Surrogate-model predictions

Q: What does ML-estimated HSE06 give for diffusion of arsenic-site nitrogen via arsenic vacancies in zinc-blende AlAs (space group F-43m) (1+ charge state)?
A: The migration barrier is 3.07 eV.

Q: What does ML-predicted r2SCAN give for Cu migration by the interstitial mechanism in C (space group Fd-3m) (diamond-cubic, charge +2)?
A: The migration barrier is 1.57 eV.

Q: What does ML-estimated HSE06 give for interstitial arsenic (As_i) diffusion in 4H-SiC (space group P63mc) (1- charge state)?
A: The migration barrier is 1.92 eV.

Task: estimate the estimated r2SCAN result for interstitial tungsten (W_i) diffusion in tetragonal SnO (space group P4/nmm) (6+ charge state).
Answer: migration barrier 1.64 eV

Task: estimate the ML-predicted HSE06 result for interstitial silver (Ag_i) diffusion in zinc-blende BAs (space group F-43m) (neutral charge state).
Answer: migration barrier 1.12 eV

Task: estimate the ML-HSE06 result for interstitial tin (Sn_i) diffusion in rutile TiO2 (space group P42/mnm) (neutral charge state).
Answer: migration barrier 1.14 eV

Q: What does ML-predicted HSE06 give for interstitial cobalt (Co_i) diffusion in monoclinic HfO2 (space group P21/c) (3+ charge state)?
A: The migration barrier is 3.54 eV.

Q: What does ML-predicted r2SCAN give for As migration by the interstitial mechanism in CaF2 (space group Fm-3m) (fluorite-type, charge +3)?
A: The migration barrier is 1.92 eV.